Estimated by a model fitted to DFT

| formula | functional | remark | result |
|---|---|---|---|
| film of tetragonal Co$_{2}$B (110) on hexagonal WC (10$\bar{1}$0) | surrogate r²SCAN+rVV10 | - | separation work 5.33 J/m2 |
| film of monoclinic AlNbO$_{4}$ (001) on cubic PbF$_{2}$ (111) | surrogate r²SCAN+rVV10 | - | separation work 0.76 J/m2 |
| In (101) coating on CaCO$_{3}$ (10$\bar{1}$4) | surrogate r²SCAN+rVV10 | this method failed a lab check: a work of adhesion's change between two substrates | ideal work of separation (W$_{sep}$) 0.4 J/m2 |
| film of hexagonal TiSe (10$\bar{1}$0) on trigonal Co$_{2}$AlSi$_{2}$ (0001) | surrogate r²SCAN+rVV10 | - | separation work 1.23 J/m2 |